# Predictions of a model fitted to DFT for known or invented materials

When the corundum-type In₂O₃(0001)–Al(001) interface is calculated with ML-r2SCAN+rVV10 (remark: this method failed a lab check), the work of separation W_sep is 1.71 J/m^2.

We ran ML-r2SCAN+rVV10 on the TaSi₂(0001)–Mo(110) interface (remark: this method failed a lab check) and found that its work of separation W_sep is 5.16 J/m^2.

When the Pt₂Si(112)–Mo(110) interface is calculated with ML-r2SCAN+rVV10 (remark: this method failed a lab check), the work of separation W_sep is 4.24 J/m^2.

When the Mo₅Si₃(101)–Sn(100) interface is calculated with ML-r2SCAN+rVV10 (remark: this method failed a lab check), the work of separation W_sep is 2.35 J/m^2.

We ran ML-r2SCAN+rVV10 on the GaPO₄(011̄2)–Pb(001) interface (remark: this method failed a lab check) and found that its work of separation W_sep is 0.46 J/m^2.

When the corundum-type In₂O₃(0001)–RuAl(110) interface is calculated with ML-r2SCAN+rVV10 (remark: this method failed a lab check), the work of separation W_sep is 1.54 J/m^2.

When the LaAlO₃(101̄4)–Ir(001) interface is calculated with ML-r2SCAN+rVV10 (remark: this method failed a lab check), the work of separation W_sep is 1.76 J/m^2.

We ran ML-r2SCAN+rVV10 on the B-ended MoB₂(0001)–Cu(001) interface (remark: this method failed a lab check) and found that its work of separation W_sep is 3.48 J/m^2.

When the GaN(101̄0)–Au(111) interface is calculated with ML-r2SCAN+rVV10 (remark: this method failed a lab check), the work of separation W_sep is 1.57 J/m^2.

When the C54-type TiSi₂(001)–Co(0001) interface is calculated with ML-r2SCAN+rVV10 (remark: this method failed a lab check), the work of separation W_sep is 4.10 J/m^2.

When the Mo₂C(101)–Ni(001) interface is calculated with ML-r2SCAN+rVV10 (remark: this method failed a lab check), the work of separation W_sep is 4.32 J/m^2.

We ran ML-r2SCAN+rVV10 on the Ti-ended Ti₂AlC(0001)–Ru(0001) interface (remark: this method failed a lab check) and found that its work of separation W_sep is 5.87 J/m^2.

When the LaScO₃(010)–Au(111) interface is calculated with ML-r2SCAN+rVV10 (remark: this method failed a lab check), the work of separation W_sep is 1.03 J/m^2.

When the LaInO₃(001)–K(110) interface is calculated with ML-r2SCAN+rVV10 (remark: this method failed a lab check), the work of separation W_sep is 0.80 J/m^2.

We ran ML-r2SCAN+rVV10 on the Sc₂O₃(110)–Ca(111) interface (remark: this method failed a lab check) and found that its work of separation W_sep is 1.18 J/m^2.

We ran ML-r2SCAN+rVV10 on Ta(110) on In2O3(11−20) (corundum structure) (remark: this method failed a lab check) and found that its work of separation W_sep is 3.98 J/m^2.

When the BaSO₄(001)–Au(111) interface is calculated with ML-r2SCAN+rVV10 (remark: this method failed a lab check), the work of separation W_sep is 0.42 J/m^2.

We ran ML-r2SCAN+rVV10 on Cu(001) on Si-ended Mo3Si(110) (A15 structure) (remark: this method failed a lab check) and found that its work of separation W_sep is 3.25 J/m^2.

When the B-ended TiB₂(0001)–Hf(0001) interface is calculated with ML-r2SCAN+rVV10 (remark: this method failed a lab check), the work of separation W_sep is 6.39 J/m^2.

When In(101) on SnO2(110) (rutile structure) is calculated with ML-r2SCAN+rVV10 (remark: this method failed a lab check), the work of separation W_sep is 1.33 J/m^2.

We ran ML-r2SCAN+rVV10 on the ZnTiO₃(101̄4)–Pt(111) interface (remark: this method failed a lab check) and found that its work of separation W_sep is 1.22 J/m^2.

When Tl(0001) on BaWO4(101) (scheelite structure) is calculated with ML-r2SCAN+rVV10 (remark: this method failed a lab check), the work of separation W_sep is 0.36 J/m^2.

When the ScB₂(101̄1)–Os(0001) interface is calculated with ML-r2SCAN+rVV10 (remark: this method failed a lab check), the work of separation W_sep is 4.19 J/m^2.

We ran ML-r2SCAN+rVV10 on the AlN(101̄0)–Zn(0001) interface (remark: this method failed a lab check) and found that its work of separation W_sep is 1.44 J/m^2.